Within ML-r²SCAN, Bi$_{3}$O$_{4}$F (space group C2/c) is found to have a hole effective mass of 3.18 m_e. Within ML-r²SCAN+rVV10, Pt$_{3}$Sn(111) bonded to MoN(10$\bar{1}$1) (remark: this method failed a lab check) is found to have a work of interfacial separation per unit area of 3.13 J m-2. Within ML-r²SCAN, TaAlCa$_{4}$O$_{8}$ (space group Cmmm) is found to have an effective mass of electrons of 1.15 m_e. barium hydride chloride (space group P6$_{3}$/m) (calculated at 300 K) was studied in ML-r²SCAN+rVV10, where its isotope-pure lattice thermal conductivity (LTC) equals 3.5 W/m-K. Within ML-r²SCAN+rVV10 with HSE06 band edges, monolayer WS$_{2}$/Cu$_{3}$Au(111) (remark: this method failed a lab check) is found to have a Schottky barrier to the conduction band of 0.60 eV. NbB$_{2}$/CdZnTe$_{2}$(001) was studied in ML-r²SCAN, where its interface energy equals 1.26 J m-2. 69SnO$_{2}$·17In$_{2}$O$_{3}$·14MgO glass was studied in ML-r²SCAN+rVV10 (remark: a learned potential made the glass), where its mass density ρ$_{m}$ equals 6.40 g/cm³. the cubic FeCo(110)/TiSi2-type RuAl$_{2}$(001) interface was studied in ML-r²SCAN+rVV10 with HSE06 band edges (remark: this method failed a lab check), where its Schottky barrier to the conduction band equals 0.77 eV. Within ML-r²SCAN, amorphous SiO2/HfO2 with an oxide layer of 50% Bi and 50% Yb (remark: a learned potential made the glass; this method failed a lab check; the HfO2 is largely crystalline) is found to have a threshold voltage shift ΔV$_{th}$ of -0.540 V. Bi$_{5}$Ti$_{12}$Sr$_{15}$F$_{2}$ (space group P$\bar{4}$3m) was studied in ML-r²SCAN, where its shear modulus G equals 22.6 GPa. Within ML-r²SCAN+D3, Ge$_{44}$Sb$_{12}$Se$_{5}$S$_{39}$ glass (remark: a learned potential made the glass) is found to have a formation energy per atom of -0.10 eV atom⁻¹. Within ML-HSE, bismuth(III) arsenate(110) (space group I4$_{1}$/a) (from the bulk band edges) is found to have an ionization potential of 8.12 eV. Al$_{2}$RuMg(107) (space group P4/mmm) was studied in ML-r²SCAN, where its surface energy σ equals 1.30 J m-2. CuS$_{2}$O$_{5}$ (space group C2/c) was studied in ML-HSE, where its estimated E$_{gap}$ equals 3.14 eV. Within ML-HSE, a Mn-for-Ge substitution in strontium orthogermanate (space group Fddd) (remark: further charges may be stable) is found to have a transition level ε(+/0) measured from the VBM of 1.57 eV. amorphous Sn71Hf21La8 oxide was studied in ML-r²SCAN with HSE06's shift (remark: a learned potential made the glass; this method failed a lab check), where its estimated optical band gap (Tauc) equals 3.06 eV. Ga$_{6}$Ti$_{5}$Hf (space group Immm) was studied in ML-r²SCAN, where its ΔE$_{f}$ equals -0.51 eV atom⁻¹. Au$_{5}$WNb$_{2}$Mg$_{4}$ (space group Pm) was studied in ML-GGA-PBEsol, where its bulk modulus equals 125 GPa. Pnma LaFeO3(100) on I41/a SrWO4(001) was studied in ML-r²SCAN+rVV10 (remark: this method failed a lab check), where its interface separation energy equals 1.30 J m-2. Within ML-r²SCAN+rVV10, 47.1Li$_{2}$O·32.4GeO$_{2}$·20.6WO$_{3}$ glass (remark: a learned potential made the glass) is found to have a formation energy per atom of -2.19 eV atom⁻¹. Within ML-r²SCAN, Ta$_{2}$TiB$_{4}$ (space group Immm) is found to have a shear modulus G of 244 GPa. IrSn$_{2}$/ZnO(10$\bar{1}$0) was studied in ML-r²SCAN, where its interface energy equals 1.15 J m-2. Within ML-r²SCAN with HSE06 band edges, Os/F-terminated diamond(111) (remark: this method failed a lab check) is found to have a Schottky barrier to the conduction band of 1.42 eV. Cu$_{6}$InMn$_{2}$B$_{8}$O$_{22}$ (space group P$\bar{3}$m1) (calculated at 300 K) was studied in ML-r²SCAN+U, where its isotope-pure lattice thermal conductivity (LTC) equals 3.6 W/m-K.